formula & symmetry & system & method & remark & result \\
\hline
Ca$_2$N$_3$Ta & Cmc2$_1$ & - & ML-HSE06 & - & electronic permittivity 4.74 \\
bilayer of ZrCu$_2$Se$_4$ & - & - & ML-r2SCAN+rVV10 & this method failed a lab check & work of separation 0.357 J/m² \\
barium contact on aluminum nitride (10$\bar{1}$0) & - & - & ML-r2SCAN & - & interface energy 1.61 J/m² \\
PtGe on 6H-SiC(0001) & - & - & ML-r2SCAN & - & interface energy 1.16 J/m² \\
P6222 NbGe2(10-10) on P-3m1 HfS2(0001) & - & - & ML-r2SCAN+rVV10 with HSE06 band edges & this method failed a lab check & electron barrier 0.26 eV \\
amorphous Si$_{0.61}$C$_{0.09}$N$_{0.3}$ (mass density 2.488 g cm⁻³) & - & - & ML-r2SCAN+rVV10 & a learned potential made the glass & formation energy -0.36 eV/atom \\
amorphous As$_{48}$S$_{11}$Te$_{41}$ & - & - & an ML model of a learned potential & - & density 4.96 g/cm³ \\
PtS$_2$ (platinum disulphide) & R$\bar{3}$m & $\mathrm{P_{S}}$ center, under the most favorable growth conditions for the defect & ML-r2SCAN+rVV10 with HSE06 band edges & further charges may be stable & formation energy with Fermi level in mid gap 1.52 eV \\
CoV2O6·4H2O & C2/c & - & ML-HSE06 & - & electronic permittivity 3.15 \\
Ca$_2$Mg$_{17}$ & R$\bar{3}$m & (01$\bar{1}$5) surface & ML-r2SCAN+rVV10 & - & surface energy 0.81 J/m2 \\
N$_3$Sc$_4$Sn$_2$ & I$\bar{4}$ & (312) surface & ML-BEEF-vdW, on RPBE's structures & - & adsorption energy of O by BEEF-vdW -1.61 eV \\
AlP$_3$Sr$_3$ & Cmce & $\mathrm{Fe_{Al}}$ center & ML-HSE06 & further charges may be stable & transition level above valence band (0/-1) 1.17 eV \\
monolayer phosphorene on VTe2 & - & - & ML-r2SCAN+rVV10 with HSE06 band edges & this method failed a lab check & electron barrier 0.96 eV \\
GaGeV$_6$ & Pm$\bar{3}$ & (221) surface & ML-r2SCAN & - & surface energy 2.39 J/m2 \\
CsGaH$_4$ & Pnma & - & ML-r2SCAN & - & bulk modulus 10.0 GPa \\
HfYb$_3$ & P4/mmm & - & ML-r2SCAN & - & shear modulus 23.5 GPa \\